1. YGaAs2 (space group P2/c): ML-DFT-HSE06 predicted E<sub>gap</sub> 0.31 eV
2. triclinic AgNaH<sub>2</sub>F<sub>4</sub> (space group P-1): ML-r2SCANh clamped-ion dielectric permittivity ε(∞) 2.06
3. RbMo2O5 (space group C2/m), (100) surface: ML-DFT-r2SCAN vacuum work function 1.46 eV
4. P-4m2 AlInAs<sub>2</sub> (100) [zincblende (110)] with an I-42d CuAlSe<sub>2</sub> (101) overlayer: ML-r2SCAN+rVV10 (remark: this method failed a lab check) work of separation (WoS) 0.80 J/m²